A fitted model's guesses (not calculations).

compound	method	remark	E [GPa]
amorphous Al54Si40Ca6 oxynitride with 42% N	ML-r2SCAN+rVV10	a learned potential made the glass	166
non-crystalline In21Ge11S68 (at.%)	ML-r2SCAN+rVV10	a learned potential made the glass	26.3
non-crystalline Ca0.42Mg0.37La0.21O0.87N0.15	ML-r2SCAN+rVV10	a learned potential made the glass	82
non-crystalline HfO2–TiO2–Y2O3 (53.5 mol% HfO2, 39.6 mol% TiO2, 7 mol% Y2O3)	ML-r2SCAN+rVV10	a learned potential made the glass	135
non-crystalline ZnO–In2O3–SiO2–Ga2O3 (51.9 mol% ZnO, 17.7 mol% In2O3, 21.5 mol% SiO2, 8.9 mol% Ga2O3)	ML-r2SCAN+rVV10	a learned potential made the glass	94
non-crystalline Ta2O5–Al2O3–TeO2 (70.1 mol% Ta2O5, 16.8 mol% Al2O3, 13.1 mol% TeO2)	ML-r2SCAN+rVV10	a learned potential made the glass	89
non-crystalline SnO2–ZrO2–In2O3–ZnO (72.5 mol% SnO2, 20.7 mol% ZrO2, 3.6 mol% In2O3, 3.1 mol% ZnO)	ML-r2SCAN+rVV10	a learned potential made the glass	128
non-crystalline As10Te9Se22S59 (at.%)	ML-r2SCAN+rVV10	a learned potential made the glass	12.0